Surrogate-model predictions

{"formula": "Fm-3m YH2(110)/C2/m Nb6C5(110) stack", "xc": "ML-r2SCAN+rVV10", "work of separation [J m⁻²]": 2.42}
{"formula": "P42/mnm CoGa3(111)/P63/mcm Y5Ge3(0001) stack", "xc": "ML-r2SCAN+rVV10", "work of separation [J m⁻²]": 2.66}
{"formula": "Pm-3m TiTc(110)/I4/mmm MoSi2(110) stack", "xc": "ML-r2SCAN+rVV10", "work of separation [J m⁻²]": 4.94}
{"formula": "Cmce CoGe2(201) on P63/mmc Cd(0001)", "xc": "ML-r2SCAN+rVV10", "work of separation [J m⁻²]": 1.12}